Surrogate-model predictions for real and hypothetical materials (not first-principles results):

Compound  Space group  System  Method  Remark  ε(0/+) − Ev [eV]
ZnSr2N2  No. 139  Nd-on-Zn substitution  ML-r²SCAN with HSE06 band edges  further charges may be stable; 4f levels left out  1.21
SnZrS3  No. 62  Nb-on-Zr substitution  ML-r²SCAN+rVV10 with HSE06 band edges  further charges may be stable  0.83
GaVO4 (gallium vanadate)  No. 63  interstitial H atom  ML-DD-RSH-CAM  further charges may be stable  2.93
Bi4Mo3Se6S7  R-3  Ge on Se's site  ML-r²SCAN+rVV10 with HSE06 band edges  further charges may be stable  0.31
Sr10As2S7  No. 14  Y-on-Sr substitution  ML-r²SCAN with HSE06 band edges  further charges may be stable  1.74
GeSi2  P-3m1  interstitial H  ML-r²SCAN with HSE06 band edges  further charges may be stable  0.46
Pb2I3Br  Cmmm  Tb on Pb's site  ML-HSE  further charges may be stable; 4f levels left out  2.53
GeIrSe  No. 4  Cl-on-Se substitution  ML-HSE  further charges may be stable  0.71
Al4GaN5  No. 44  N on the Ga site  ML-HSE  further charges may be stable  2.25
Y4OS5  No. 12  O vacancy defect  ML-DD-RSH-CAM  further charges may be stable  2.27
ZnMg14O15  No. 87  Mg vacancy defect  ML-PBE0  further charges may be stable  0.57
In3CuP2Te2  No. 115  Mg-on-In substitution  ML-DD-RSH-CAM  further charges may be stable  0.01